Please note that all values here are machine-learned estimates of the indicated method's results, not actual calculations or measurements. Some random noise has been added.

If ML-predicted r²SCAN is used for the dinickel silicide/SiGe(001) heterointerface hosting one carbon atom in place of a host Si atom (remark: an idealized interface), the resulting minimum segregation energy (interface minus semiconductor interior, at the most favourable site) is -0.7 eV.
The short answer is that the ML-predicted r²SCAN segregation energy per atom (most stable interface position minus a position inside the semiconductor) for the vanadium interstitial at the plane of contact between aluminum and SiGe(110) (remark: an idealized interface) is about -2.92 eV.
Estimated segregation energy (minimum dopant energy over interface sites minus its energy within the semiconductor) for Mo3Ge (A15) on silicon(111) with the Cr_i defect at the interface (remark: an idealized interface) (ML-predicted r²SCAN): about -2.0 eV.
In ML-predicted r²SCAN, the dopant segregation energy (best interface site relative to the semiconductor interior, negative if the interface is preferred) associated with the silver interstitial in the interfacial region of a-Hf2La2O7/silicon(001) (remark: an idealized interface; a learned potential made the glass) is -1.4 eV.
Within the ML-predicted r²SCAN approximation, the segregation energy (best interface site versus semiconductor bulk, negative values favour pile-up) for an extra ruthenium atom between lattice sites at the interface that germanium(111) forms with Ni3Ge (remark: an idealized interface) takes the value -2.38 eV.
Q: What is the ML-predicted r²SCAN dopant segregation energy for the scandium interstitial sitting between the pentatungsten trisilicide film and the silicon(111) surface (remark: an idealized interface)? A: -2.2 eV.
